compound, functional, remark, p-SBH [eV]
lutetium pyrosilicate (110) covered by Ti2AlN (0001), ML-r2SCAN+rVV10 with HSE06 band edges, this method failed a lab check, 5.4
barium hexafluorogermanate (11-20) covered by molybdenum disilicide (001), ML-r2SCAN+rVV10 with HSE06 band edges, this method failed a lab check, 6.9
SrTa4O11 (11-20) covered by iron carbide (110), ML-r2SCAN+rVV10 with HSE06 band edges, this method failed a lab check, 3.6
P-3m1 PdTe2(0001) on P63mc BeO(11-20), ML-r2SCAN+rVV10 with HSE06 band edges, this method failed a lab check, 3.8
Cu2SiS3 (010) covered by HfIr3 (100), ML-r2SCAN+rVV10 with HSE06 band edges, this method failed a lab check, 1.1
potassium bismuth sulfide (10-14) covered by monoclinic molybdenum dioxide (10-1), ML-r2SCAN+rVV10 with HSE06 band edges, this method failed a lab check, 1.1
CaMg2As2 (0001) covered by platinum (111), ML-r2SCAN+rVV10 with HSE06 band edges, this method failed a lab check, 0.9
Pm-3m YZn(111) on P63mc KSnAs(10-10), ML-r2SCAN+rVV10 with HSE06 band edges, this method failed a lab check, 0.2
ruthenium monosilicide (110) covered by FeCo (110), ML-r2SCAN+rVV10 with HSE06 band edges, this method failed a lab check, 0.3
rhombohedral gallium oxide (0001) covered by tantalum arsenide (001), ML-r2SCAN+rVV10 with HSE06 band edges, this method failed a lab check, 4.3
TiNb3O6 (10-11) covered by yttrium diboride (11-20), ML-r2SCAN+rVV10 with HSE06 band edges, this method failed a lab check, 1.0
Pm-3m MgAu(111) on R-3m Cs2O(0001), ML-r2SCAN+rVV10 with HSE06 band edges, this method failed a lab check, 0.5
"cadmium tin arsenide (100) covered by tetragonal yttrium disilicide (001), lattice match 2", ML-r2SCAN+rVV10 with HSE06 band edges, this method failed a lab check, 0.4
Li2PdO2 (001) covered by Ru5Si3 (100), ML-r2SCAN+rVV10 with HSE06 band edges, this method failed a lab check, 2.1
P63/mmc Ti(0001) on I-42d MgGeAs2(110), ML-r2SCAN+rVV10 with HSE06 band edges, this method failed a lab check, 1.0
Ca4Bi2O (001) covered by titanium aluminide (101), ML-r2SCAN+rVV10 with HSE06 band edges, this method failed a lab check, 0.5